Calculated results with some random noise added

monoclinic ordered Hf$_{0.5}$Zr$_{0.5}$O$_2$ (Pc), Sc$_\text{Hf}$–Sc$_\text{Hf}$, ordered alloy phase; approximate HSE; complex binding energy (Sc$_\text{Hf}$[-1] + Sc$_\text{Hf}$[-1] ⇌ (Sc$_\text{Hf}$-Sc$_\text{Hf}$)[-2], energy cost of separating the pair): -0.37 eV
orthorhombic HfO$_2$ (hafnium oxide) (Pca2$_1$), Ti$_\text{Hf}$–C$_\text{O}$; approximate HSE (remark: the host may rearrange around C_O–Ti_Hf(+4); the host may rearrange around C_O(+4)); complex binding energy (C$_\text{O}$[+4] + Ti$_\text{Hf}$[0] ⇌ (C$_\text{O}$-Ti$_\text{Hf}$)[+4], energy cost of separating the pair): 1.24 eV
4H-silicon carbide (P6$_3$mc), F interstitial complexed with vanadium on the Si site; approximate HSE; complex binding energy (neutral defects, energy cost of separating the pair): 2.53 eV
quartz (silica) (P3$_2$21), H$_\text{i}$–B$_\text{Si}$; approximate HSE; complex binding energy (B$_\text{Si}$[0] + H$_\text{i}$[+1] ⇌ (B$_\text{Si}$-H$_\text{i}$)[+1], energy cost of separating the pair): 0.41 eV